Calculated results with some random noise added

Within approximate HSE06, the In–H complex (In(Si)–H(i)) in diamond cubic silicon is found to have an Eb (positive if bound) for EF = Ev + Eg/2 of 1.03 eV.
Within approximate HSE06, the N–P complex (N(C)–P(Si)) in zinc-blende silicon carbide is found to have an Eb (positive if bound) for EF = Ev + Eg/2 of -0.99 eV.
The La–N complex (La(Zr)–N(O)) in monoclinic zirconium dioxide was studied in approximate HSE06, where its Eb (positive if bound) for neutral pair from neutral constituents equals 2.38 eV.
Within approximate HSE06, the W–Y complex (W(Hf)–Y(Zr)) in monoclinic ordered Hf0.5Zr0.5O2 [Pc] (an ordered alloy) (remark: some electrons of W_Hf–Y_Zr(-5) may be the host's own; some electrons of W_Hf(-4) may be the host's own) is found to have an Eb (positive if bound) for W(Hf)^4- + Y(Zr)^- -> (W(Hf)–Y(Zr))^5- of -0.07 eV.
A hafnium–oxygen divacancy (V(Hf)–V(O)) in o-hafnia [Pca2_1] was studied in approximate HSE06 (remark: v_Hf–v_O(-4) may not be converged; v_Hf(-4) may not be converged; v_Hf can rearrange into a lower defect), where its Eb (positive if bound) for V(Hf)^4- + V(O)^0 -> (V(Hf)–V(O))^4- equals 0.02 eV.
Within approximate HSE06, the Zn–H complex (Zn(Ga)–H(i)) in wurtzite gallium nitride is found to have an Eb (positive if bound) for neutral pair from neutral constituents of 4.32 eV.
The As–vacancy complex (As(Si)–V(O)) in alpha-quartz silica [P3_221] was studied in approximate HSE06, where its Eb (positive if bound) for neutral pair from neutral constituents equals 2.26 eV.